Q: What does ML-r2SCAN+rVV10 with HSE06 band edges give for ZnSnAs2(110)/Na2Se(110)?
A: The E_v(ZnSnAs2) - E_v(Na2Se) is 1.7 eV.

Task: estimate the ML-r²SCAN result for tantalum aluminum silicon oxide glass (Al/(Ta+Al+Si) = 0.3, Si/(Ta+Al+Si) = 0.21) (remark: a learned potential made the glass).
Answer: predicted bandgap energy with band tails included 3.7 eV

Q: What does ML-r2SCAN+rVV10 give for MgSe (magnesium selenide) (space group #166) (temperature: 300)?
A: The Tr(κ_L)/3 of the isotopically pure material at 300 K (BTE, r2SCAN functional) is 4 W/(m K).

Task: estimate the ML-r2SCAN+rVV10 result for I-42d CuAlSe2(101) on P21/c BaO2H2(001) (remark: this method failed a lab check).
Answer: interfacial work of separation 0.8 J m⁻²

Task: estimate the ML-r2SCAN+rVV10 with HSE06 band edges result for K3OI(110)/trigonal SiO2(01-11).
Answer: E_v(K3OI) - E_v(SiO2) 6.4 eV

Q: What does an ML model of the study of adsorption in HSE06 (starting from r2SCAN's structures) give for the (10-10) surface plane of Ir3RuTm2 (space group #194)?
A: The oxygen adsorption energy calculated with the HSE06 hybrid functional is -1.8 eV.

Q: What does ML-HSE06+SOC give for In0.25Al0.6875Ga0.0625As0.4375P0.5625/In0.3125Al0.6875As on InP(110) (remark: this method failed a lab check)?
A: The E_c(In0.3125Al0.6875As) - E_c(In0.25Al0.6875Ga0.0625As0.4375P0.5625) is 0.1 eV.

Task: estimate the ML model of a dielectric-dependent hybrid+SOC result for K0.5Na0.5NbO3/PbHf0.25Ti0.75O3 on PbHf0.75Ti0.25O3(001) (remark: this method failed a lab check).
Answer: E_c(PbHf0.25Ti0.75O3) - E_c(K0.5Na0.5NbO3) 0.3 eV

Task: estimate the ML-r²SCAN result for AlCaO5Ta (space group #14).
Answer: formation enthalpy -3.3 eV per atom

Task: estimate the ML-r²SCAN result for the (11-22) surface of YRu2P2 (space group P31m).
Answer: surface formation energy 1.5 J m⁻²

Task: estimate the ML-r2SCAN with HSE06 band edges result for MoRh3 on a GaN(000-1) substrate (remark: this method failed a lab check).
Answer: E_c − E_F at the interface 1.3 eV

Q: What does ML-r²SCAN give for the (110) surface plane of Ga7Mo (space group #229)?
A: The surface formation energy is 0.9 J m⁻².